crystal; symmetry; functional; result
tetragonal Zr3Ga2SiSn2Te2Pt; P42/nnm; ML-r²SCAN; Young's modulus (Y) 116 GPa
monoclinic La4SiS2Se; P2/m; ML-r2SCAN+rVV10; DOS at EF 0.383 per eV per atom
Bi2PoO4Se; P4/mmm; ML-r2SCAN shifted to the HSE06 gap; n (E ∥ c, λ = 589 nm) 3.38
Nb4AsC2; Cmcm; ML-r²SCAN; bare intraband plasma frequency ħω_p 3.24 eV